Predictions of a model fitted to DFT for known or invented materials (not calculations).

[ML-r2SCAN+rVV10 shifted to the HSE06 gap] Si24H16HgMo2Sn4S6Sb2 in P-1: long-wavelength refractive-index anisotropy = 0.217
[ML-r2SCAN+U shifted to the HSE06 gap] NiAlW2O8 in P1: long-wavelength refractive-index anisotropy = 0.177
[ML-r2SCAN shifted to the HSE06 gap] BaFe6CuB2O14 in R3c: long-wavelength refractive-index anisotropy = 0.048
[ML-r2SCAN+rVV10 shifted to the HSE06 gap] K2RbYbSb2 in P-4m2: long-wavelength refractive-index anisotropy = 0.070
[ML-r2SCAN+rVV10 shifted to the HSE06 gap] C6H18F4SnP2 in P2_1/c: long-wavelength refractive-index anisotropy = 0.0176
[ML-r2SCAN shifted to the HSE06 gap] MnScCuS3 in Pnma: long-wavelength refractive-index anisotropy = 0.112
[ML-r2SCAN+rVV10 shifted to the HSE06 gap] Ge11H8Cl4N3ORe in P-1: long-wavelength refractive-index anisotropy = 0.176
[ML-r2SCAN shifted to the HSE06 gap] TlIn2GaF6 in R-3: long-wavelength refractive-index anisotropy = 0.142
[ML-r2SCAN shifted to the HSE06 gap + SOC] BBiAs2O8 in I-4m2: long-wavelength refractive-index anisotropy = 0.068
[ML-r2SCAN+rVV10 shifted to the HSE06 gap] Cs2PbThSe4 in P2/m: long-wavelength refractive-index anisotropy = 0.166
[ML-r2SCAN+U shifted to the HSE06 gap] AgCrGe2O6 in C2/c: long-wavelength refractive-index anisotropy = 0.033
[ML-r2SCAN shifted to the HSE06 gap] Gd2Cu2O5 in P-1: long-wavelength refractive-index anisotropy = 0.34
[ML-r2SCAN shifted to the HSE06 gap] Mg4HfZr3O12 in P-1: long-wavelength refractive-index anisotropy = 0.040
[ML-r2SCAN+rVV10 shifted to the HSE06 gap] FrLu2CuSe2O2 in Cmcm: long-wavelength refractive-index anisotropy = 0.124
[ML-r2SCAN shifted to the HSE06 gap] GdAuO3 in P-1: long-wavelength refractive-index anisotropy = 0.37
[ML-r2SCAN shifted to the HSE06 gap] Cs2VNb3O12 in R-3m: long-wavelength refractive-index anisotropy = 0.149
[ML-r2SCAN+rVV10 shifted to the HSE06 gap] K6O2Po in P31m: long-wavelength refractive-index anisotropy = 0.0192
[ML-r2SCAN+rVV10 shifted to the HSE06 gap] KCeS2F in P21/m: long-wavelength refractive-index anisotropy = 0.47
[ML-r2SCAN+rVV10 shifted to the HSE06 gap] Ba8Sc4Pa3TaSe24 in Cmcm: long-wavelength refractive-index anisotropy = 0.037
[ML-r2SCAN+U+rVV10 shifted to the HSE06 gap] SnCr2O8 in P-3: long-wavelength refractive-index anisotropy = 0.041
[ML-r2SCAN shifted to the HSE06 gap] RbCrUO6(NO3) in P21/c: long-wavelength refractive-index anisotropy = 0.070
[ML-r2SCAN+U shifted to the HSE06 gap] Sr5Co5O13Te in Cc: long-wavelength refractive-index anisotropy = 0.081
[ML-r2SCAN+U shifted to the HSE06 gap] GdTi3Al2SbO12 in P1: long-wavelength refractive-index anisotropy = 0.095
[ML-r2SCAN+U shifted to the HSE06 gap] CaMoSiO5 in P2/m: long-wavelength refractive-index anisotropy = 0.87
[ML-r2SCAN shifted to the HSE06 gap] K6Rb2AlCo2H17 in Fmm2: long-wavelength refractive-index anisotropy = 0.0107
[ML-r2SCAN shifted to the HSE06 gap] Sr2LaYTc2N8 in R3m: long-wavelength refractive-index anisotropy = 0.140
[ML-r2SCAN shifted to the HSE06 gap] ZnZrTeO6 in P-31c: long-wavelength refractive-index anisotropy = 0.123
[ML-r2SCAN+rVV10 shifted to the HSE06 gap] Rb2MnSnS4 in I-4: long-wavelength refractive-index anisotropy = 0.117
[ML-r2SCAN shifted to the HSE06 gap] CaPbF6 in R-3: long-wavelength refractive-index anisotropy = 0.0066
[ML-r2SCAN+U shifted to the HSE06 gap] CuCrGe2O6 in C2/c: long-wavelength refractive-index anisotropy = 0.086
[ML-r2SCAN shifted to the HSE06 gap] CuNbO4 in C2/c: long-wavelength refractive-index anisotropy = 0.53
[ML-r2SCAN shifted to the HSE06 gap] YBi3Mo2O12 in C2/c: long-wavelength refractive-index anisotropy = 0.070